Estimates, from a fitted model

The ML-estimated Young's modulus of Ba2 Ge2 Li1 Sc1 is usually quoted as 59 GPa.
Note that the room-temperature ML-estimated Young's modulus of Dy1 Se1 is 104 GPa.